Machine-learning estimates for materials that may not exist (not first-principles results).

Calculations on triclinic Cs10MnGa9O20(OH)4 (space group P1) with ML-DFT-HSE06 yield a predicted band gap of 1.93 eV.

With ML-DFT-HSE06, we obtain for GaP3N6 (space group P21) a predicted band gap of 4.95 eV.

Calculations on monoclinic TaV6Te16W (space group Cm) with ML-DFT-HSE06 yield a predicted band gap of 0.00 eV.

Calculations on monoclinic Pm2Mo3O12 (space group C2/c) with ML-DFT-HSE06 (remark: 4f levels left out) yield a predicted band gap of 4.79 eV.